Estimates, from a fitted model

# ML-estimated band gap [eV]; ML-estimated Debye temperature [K]; ML-estimated thermal conductivity [W m⁻¹ K⁻¹]; ML-estimated point of fusion [K]
CsZr0.81W1.19O6 is 3.69 309 1.79 1677
Tm3NdTe6 is 0.75 194 0.88 1740
TiRb2K2Se4 is 2.37 145 0.67 1002
Mg3SSe2 (Cc, monoclinic) is 4.26 314 4.75 1719
ZnAl1.9Ga0.1O4 is 6.27 735 9.5 2116
GeS0.15O0.85 is 2.20 314 2.23 942
Zn1.6Mg0.4As2O7 is 4.52 420 3.47 1225
Rb3In2Br9 is 3.43 126 0.487 731